- U3ZrSb5 (space group P6_3/mcm): ML-r²SCAN RMS Fermi velocity 3.46 ×10⁵ m/s
- Ti4VRu3 (space group Pmmm): ML-r²SCAN RMS Fermi velocity 3.69 ×10⁵ m/s
- Ti6Mo3Sr (space group P2_1/m): ML-r²SCAN RMS Fermi velocity 1.77 ×10⁵ m/s
- U9CuNi3B6Ir15 (space group Pm): ML-r²SCAN RMS Fermi velocity 1.52 ×10⁵ m/s
- CaVPt2 (space group P4/mmm): ML-r²SCAN RMS Fermi velocity 3.50 ×10⁵ m/s
- Sr3Mg2Pd4 (space group C2/m): ML-r²SCAN RMS Fermi velocity 6.00 ×10⁵ m/s
- LaRh2GaSi (space group P4/nmm): ML-r²SCAN RMS Fermi velocity 4.07 ×10⁵ m/s
- ZrTa2Ga (space group Cmcm): ML-r²SCAN RMS Fermi velocity 3.85 ×10⁵ m/s
- YAgNiGe2 (space group I-4m2): ML-r²SCAN RMS Fermi velocity 6.64 ×10⁵ m/s
- Hf2Ni2P3 (space group C2/m): ML-r²SCAN RMS Fermi velocity 3.48 ×10⁵ m/s
- AlCo3 (space group P6_3/mmc): ML-r²SCAN RMS Fermi velocity 3.93 ×10⁵ m/s
- FeCoNiPd10Au2 (space group Cm): ML-r²SCAN RMS Fermi velocity 4.20 ×10⁵ m/s